| Crystal | Space group | Case | Method | Remark | Result |
|---|---|---|---|---|---|
| BiTi2O5 | C2/m | - | ML-PBEsol+U | - | ε$_s$ 54 |
| Pm$\bar{3}$m ScPt (110) contact to I$\bar{4}$3d Bi$_4$Ge$_3$O$_{12}$ (110) | - | - | ML-r2SCAN+rVV10 with HSE06 band edges | this method failed a lab check | n-type barrier height 1.5 eV |
| Sr2Ga2SiO7 | P21 | (011) surface | ML-r²SCAN | - | E$_{vac}$ − E$_{VBM}$ 5.7 eV |
| GaB$_3$O$_6$ | C2 | - | ML-r2SCANh | without LO-TO splitting | maximum zone-center phonon frequency (no LO-TO splitting) 1536 cm^-1 |
| SnRbCl$_3$ | Pnma | (011)-oriented surface | ML-r2SCAN+rVV10 | - | E$_{vac}$ − E$_{VBM}$ 5.8 eV |
| Zr$_3$CO$_4$ | P1 | - | ML-r2SCAN+rVV10 | - | ΔH$_f$ -3.0 eV per atom |
| Al$_3$Ti$_{16}$Hf$_{24}$Ge$_{21}$B$_8$ | P6$_3$/mcm | - | ML-r²SCAN | - | shear modulus 111 GPa |
| Ga$_6$Sc$_6$HfBa | P2/m | (001)-oriented surface | ML-BEEF-vdW, on RPBE's structures | - | adsorption energy ΔE$_{ads}$ of CO calculated with the BEEF-vdW functional -1.0 eV |
| Rh$_{14}$Ga$_3$Mn$_9$La$_7$ | R$\bar{3}$m | - | ML-r²SCAN | - | plasma frequency ω$_p$ 2.0 eV |
| Al3Tl2Ga3As8 | I-42m | neutral As vacancy, As-rich | ML-r2SCAN+rVV10 | - | E$_f$ 2.4 eV |
| R$\bar{3}$m KLaTe$_2$ (0001)/P$\bar{3}$m1 HfS$_2$ (0001) junction | - | - | ML-r2SCAN+rVV10 | this method failed a lab check | work of separation per unit area 0.3 J m-2 |
| Cd2Ni2V2O9 | P-3c1 | neutral O vacancy, O-rich | ML-r2SCAN+U | - | E$_f$ 3.7 eV |